All results below come from a machine-learned surrogate that estimates what the named method would give; none is a calculation or measurement. Some random noise has been added.

If ML-estimated HSE06 is used for B on Ge's site next to H on Si's site in zinc-blende SiGe (F-43m, an ordered alloy), the resulting E_bind (neutral defects, energy cost of separating the pair) is 0.2 eV.
For the total binding energy (fully separated minus clustered, neutral charge states throughout) of the SZn2V cluster in Si, ML-estimated HSE06 yields 6.0 eV.
For the binding energy of the complex (neutral defects, > 0 is attractive) for the Au-C pair (Au_Si–Cᵢ) in Si-I, the ML-estimated HSE06 value is 1.0 eV.
For cobalt at an interstitial site held at the vacancy-dopant cluster In2V in Si-I (remark: all defects neutral), the interstitial trapping energy expected from ML-estimated HSE06 is 2.15 eV.
Within ML-estimated HSE06, the total association energy (energy released when the vacancy and all dopants come together, all species neutral) for the S2AlV complex in diamond cubic Si (Fd-3m) comes to 7.1 eV.
Method: ML-estimated HSE06; property: complex binding energy for neutral pair from neutral constituents (energy released on pairing); structure: Pd_i–H_Ge in diamond-cubic germanium; value: 2.5 eV.
Entry for a defect pair of a substitutional La dopant and Mo in an interstitial position in diamond cubic Si (#227): ML-estimated HSE06 pairing energy (neutral defects, energy released on pairing) = 2.8 eV.
As for a dopant-vacancy complex of composition TeV in Si with an interstitial boron atom attached, the trapping energy (energy released when the neutral cluster binds one more neutral interstitial) with ML-estimated HSE06 comes out at about 6.0 eV.
For one titanium atom in an interstitial position held at a cluster of four In substituted next to a vacancy in α-Ge, the ML-estimated HSE06 neutral-interstitial binding energy is 1.61 eV.
If you need the incremental binding energy (separate cluster and interstitial minus the combined complex, all neutral) for the defect in diamond-cubic Ge made by adding interstitial carbon to a vacancy decorated with one As on adjacent substitutional sites, ML-estimated HSE06 gives 3.8 eV.
Next is Si-I containing an extra nickel atom between lattice sites attached to the vacancy-dopant cluster P3V, where ML-estimated HSE06 puts the neutral-interstitial binding energy at 4.0 eV.
According to ML-estimated HSE06, the incremental binding energy (separate cluster and interstitial minus the combined complex, all neutral) for one copper atom in an interstitial position attached to a vacancy with one Se on neighbouring lattice sites in germanium (Ge) equals 3.4 eV.
We report the ML-estimated HSE06 pair binding energy (isolated defects minus complex) for neutral pair from neutral constituents for the Ta–La complex (TaSi–LaGe) in zinc-blende Si0.5Ge0.5 (alloy with ordered site occupancy) as 3.89 eV.
Evaluating the trapping energy (energy released when the neutral cluster binds one more neutral interstitial) for a cluster of three C substituted next to a vacancy in diamond cubic Si (Fd-3m) after capturing interstitial platinum with ML-estimated HSE06 gives 2.84 eV.
With ML-estimated HSE06, the binding energy Eb (isolated defects minus complex) for neutral defects for a Ru–Na defect pair (Ru_{Si}–Na_{i}) in zincblende Si0.5Ge0.5 (F-43m, an ordered alloy) is 1.4 eV.
For Br(Si)–Ga(Si) in zinc-blende SiGe (chemically ordered alloy), the ML-estimated HSE06 pairing energy (neutral pair from neutral constituents, isolated defects minus complex) is 1.4 eV.
Modelling a dopant-vacancy complex of composition GaN2V in germanium with ML-estimated HSE06, one finds that the total neutral-cluster binding energy is 3.79 eV.
Here the binding energy Eb (isolated defects minus complex) for neutral pair from neutral constituents for the platinum-magnesium pair (Pt_i–Mg_Ge) in germanium (Ge) is given by ML-estimated HSE06 as about 1.72 eV.
